Rough figures, taken from calculations and perturbed at random.

Property: segregation energy from bulk Si0.75Ge0.25; system: In replacing Ge or Si at the interface between Si0.75Ge0.25 and the Si(001) substrate (1.69 × 10¹⁴ atoms per square centimeter) (remark: the alloy is an ordered stand-in); approximate r2SCAN meta-GGA value: about 0.06 eV.
If approximate r2SCAN meta-GGA is used for P substituting for Ge or Si at the interface between Si0.5Ge0.5 and the Ge(001) substrate (1.55 × 10¹⁴ atoms per square centimeter) (remark: the alloy is an ordered stand-in), the resulting segregation energy from bulk Si0.5Ge0.5 is about 0.09 eV.
The table lists the approximate r2SCAN with HSE06 band edges Schottky barrier to the conduction band for the interface between Pt2Sn3 and silicon(001) (remark: this method failed its lab check) as 0.25 eV.
The (0/−) charge transition level above the VBM for S at the As position neighboring a Ga-site vacancy (SAs–VGa) in zinc-blende gallium monoarsenide, according to approximate r2SCAN meta-GGA, is about -0.1 eV.
We consider In0.9375Ga0.0625As/Al0.75Ga0.25Sb on In0.9375Ga0.0625As(110), for which the approximate HSE06+SOC valence band discontinuity ΔEv (positive if higher in the first layer) is about -0.3 eV.
If approximate HSE06+SOC is used for the interface of Al0.5625In0.4375P with AlSb0.3125P0.6875, coherently strained to (001)-oriented In0.5625Al0.4375P, the resulting valence band discontinuity ΔEv (positive if higher in the first layer) is about -0.80 eV.
For a system consisting of Be in place of Ge or Si at the interface of Si0.5Ge0.5 on Si(111) (1.95×10¹⁴ per cm²) (remark: the alloy is an ordered stand-in), the approximate r2SCAN meta-GGA segregation energy from bulk Si0.5Ge0.5 is -0.03 eV.
Modelling the Cu Σ17(410) GB with interstitial C at site 2 and substitutional C at the large-volume site with approximate r2SCAN meta-GGA, one finds that the grain boundary segregation energy per defect is -1.53 eV.
The predicted partition energy in Al0.25Ga0.75As relative to GaAs for interfacial As-site P in the Al0.25Ga0.75As/GaAs(001) heterostructure (1.56 × 10¹⁴ atoms per square centimeter), using approximate r2SCAN meta-GGA, is about -0.04 eV.
With the approximate HSE06 hybrid DFT functional, the complex binding energy (neutral defects, positive means attraction) for N on O's site next to N on O's site in HfSiO4 (I41/amd) works out to 1.1 eV.
Approximate HSE06 hybrid DFT puts the complex binding energy (neutral defects, positive means attraction) for Ge at the Y position neighboring Si at the Y position (GeY–SiY) in cubic yttrium sesquioxide (Ia-3) at 3.1 eV.
Using approximate r2SCAN meta-GGA, we find that the metastable (0/−) charge transition level above the VBM for a Si-site vacancy (VSi) in sinoite (disilicon dinitride oxide) (remark: v_Si can rearrange into a lower defect) is 2.24 eV.
When Pa-3 copper disulfide (110) covered by C2/m tantalum diantimonide (001) is treated with approximate r2SCAN+rVV10, the interfacial work of separation is about 3.81 J m-2.
